CaPdGa in Pnma by ML-r2SCAN meta-GGA → plasma frequency 4.30 eV
monoclinic Ce3Zr3Ta3SnGe2C3 in Cm, No. 8 by ML-r2SCAN meta-GGA → plasma frequency 1.81 eV
monoclinic Mg7CoPt4 in Cm, No. 8 by ML-r2SCAN meta-GGA → plasma frequency 3.58 eV
monoclinic Mg3Rh2Bi4 in Cm, No. 8 by ML-r2SCAN+rVV10 → plasma frequency 3.30 eV
tetragonal W2Rh3Sc in P4/mmm, No. 123 by ML-r2SCAN meta-GGA → plasma frequency 6.15 eV
hexagonal Mn2Ir9Rh4S24 in P6_3/mmc, No. 194 by ML-r2SCAN meta-GGA → plasma frequency 1.15 eV
trigonal PdTi3Se6 in P-3m1, No. 164 by ML-r2SCAN+rVV10 → plasma frequency 2.05 eV
Ni4AuGa3 in Cmmm by ML-r2SCAN meta-GGA → plasma frequency 5.16 eV
hexagonal La5Ta5Cu2Si4Ru6 in P-6, No. 174 by ML-r2SCAN meta-GGA → plasma frequency 2.03 eV
hexagonal ordered Sc5Sn1.5Si1.5 in P-62m, No. 189 by ML-r2SCAN meta-GGA → plasma frequency 1.68 eV
rhombohedral InSnO2 in R-3m, No. 166 by ML-r2SCAN meta-GGA → plasma frequency 6.10 eV
Sc6GaTe5 in C2/m by ML-r2SCAN+rVV10 → plasma frequency 3.30 eV
tetragonal Mo9Si in I4_1/a, No. 88 by ML-r2SCAN meta-GGA → plasma frequency 4.15 eV
Y3Mn2Nb3VRe3B22 in P6mm by ML-r2SCAN meta-GGA → r2SCAN plasma frequency 2.34 eV
monoclinic Co8Rh2Pt in C2/m, No. 12 by ML-r2SCAN meta-GGA → plasma frequency 5.33 eV
Sr3Ag in Pnma by ML-r2SCAN, from the Fermi surface → average plasma frequency ω_p 2.02 eV
trigonal Mg4Ag2In5 in P3m1, No. 156 by ML-r2SCAN meta-GGA → plasma frequency 6.23 eV
orthorhombic AgAu2Zn2 in Cmcm, No. 63 by ML-r2SCAN meta-GGA → plasma frequency 7.86 eV
rhombohedral Pu3Pt4 in R-3, No. 148 by ML-r2SCAN meta-GGA → plasma frequency 1.99 eV
rhombohedral Rh3Ga4 in R-3m, No. 166 by ML-r2SCAN meta-GGA → plasma frequency 5.38 eV
rhombohedral VNiRh2 in R-3m, No. 166 by ML-r2SCAN meta-GGA → plasma frequency 3.75 eV
hexagonal MgB2 in P6/mmm, No. 191 by ML-r2SCAN+rVV10, from the Fermi surface → average plasma frequency ω_p 7.43 eV
monoclinic ZrVIrPtRh2W2 in P2/m, No. 10 by ML-r2SCAN meta-GGA → plasma frequency 4.78 eV
tetragonal Pt4Ge in P4/mmm, No. 123 by ML-r2SCAN meta-GGA → plasma frequency 4.35 eV
orthorhombic Ta3Ti in Pmmn, No. 59 by ML-r2SCAN meta-GGA → plasma frequency 4.89 eV
rhombohedral MnZn18Co2Ir6 in R-3m, No. 166 by ML-r2SCAN meta-GGA → plasma frequency 3.32 eV
tetragonal CoZrIrPt in I-4m2, No. 119 by ML-r2SCAN meta-GGA → plasma frequency 4.64 eV
hexagonal MoRh3 in P6_3/mmc, No. 194 by ML-r2SCAN meta-GGA → plasma frequency 4.98 eV
C3Ga in Cmcm by ML-r2SCAN meta-GGA → plasma frequency 5.05 eV
triclinic Pt2SbS4 in P-1, No. 2 by ML-r2SCAN meta-GGA → plasma frequency 2.23 eV
Ti3ZnTc3Ag2 in I-42d by ML-r2SCAN meta-GGA → plasma frequency 3.24 eV
HfZn4 in I4/m by ML-r2SCAN meta-GGA → plasma frequency 4.82 eV